compound, symmetry, case, method, remark, result
triclinic C10H9BrN2O3 (031), "P-1, #2", -, ML-r²SCAN, -, ionization energy 5.69 eV
Ba2HfSe2Te2, I-4m2, -, ML-HSE06, -, electronic permittivity 6.73
"In0.25Al0.75As0.8125Sb0.1875/InAs0.875P0.125 interface, (110) orientation, at the in-plane lattice constant of GaSb", -, -, ML-HSE06 with spin–orbit coupling, this method failed a lab check, electron barrier from the first layer into the second -0.72 eV
orthorhombic K2Zn3Si2Se8, "Aea2, #41", -, ML-r²SCAN, -, electronic permittivity by r2SCAN 4.96
Na (110) on Sn-terminated orthorhombic perovskite-structured SrSnO3 (010), -, -, ML-r2SCAN+rVV10 with HSE06 band edges, -, electron barrier -0.15 eV
rhombohedral PtCoO2 (0001) contact on rhombohedral Ge4As2Te7 (0001), -, -, ML-r2SCAN+rVV10 with HSE06 band edges, this method failed a lab check, electron barrier 0.06 eV
Ru(0001) on Si-ended Mo3Si(110) (A15 structure), -, -, ML-r2SCAN+rVV10, this method failed a lab check, work of separation 4.50 J/m²
cubic ordered Cd0.75Hg0.25Se, "P-43m, #215", Li_Hg defect, ML-r2SCAN+rVV10 with HSE06 band edges, further charges may be stable, transition level above valence band (0/-1) 0.04 eV